Machine-learning estimates, not calculations

Compound	Method	Remark	Work of separation [J/m²]
Rh(111)–YF3(001) interface	ML-estimated r2SCAN+rVV10	this method failed a lab check: a work of adhesion's change between two substrates	0.78
Y(0001)–PtCoO2(11−20) interface	ML-estimated r2SCAN+rVV10	this method has passed no lab check, and failed one on pairs that react	4.74
P-3m1 Sc2C(0001) on P-3c1 Mg4Ta2O9(0001)	ML-estimated r2SCAN+rVV10	this method failed a lab check: work of separation	0.9
Pnma Cr3C2(100) on Fddd Sc2Te3(001)	ML-estimated r2SCAN+rVV10	this method failed a lab check: work of separation	1.72
Pnma Sr2Ge(100) on P2/c MgWO4(010)	ML-estimated r2SCAN+rVV10	-	0.89
hexagonal Ti(10-10)/monoclinic La2Si2O7(001) junction	ML-estimated r2SCAN+rVV10	this method failed a lab check: work of separation	1.76
orthorhombic Pd3B(001)/orthorhombic BiVO4(010) junction	ML-estimated r2SCAN+rVV10	this method failed a lab check: work of separation	1.07
orthorhombic AgCuS(010)/cubic CaS(100) junction	ML-estimated r2SCAN+rVV10	-	0.38